At the ML model of a learned potential level, amorphous Si21.8Y12.5La6O36.4N23.3 shows a ρ_mass of 4.28 g/cm^3.